# Values estimated by a neural network for possibly hypothetical materials

crystal & symmetry & case & method & remark & result \\
\hline
Zn7Ni5Y & No. 44 & - & ML-GGA-PBEsol & - & formation energy per atom -0.29 eV per atom \\
TiGe7O16 & No. 3 & vacant O site, under the most favorable growth conditions for the defect & ML-r2SCAN with HSE06 band edges & further charges may be stable & defect formation energy at mid-gap 0.75 eV \\
YAg3Cl6 & R-3 & - & ML-r2SCAN+rVV10 & - & mh* 3.7 m0 \\
Ca3Au/c-BN(001) interface & - & - & ML-r2SCAN with HSE06 band edges & this method failed a lab check & n-type barrier height 3.22 eV \\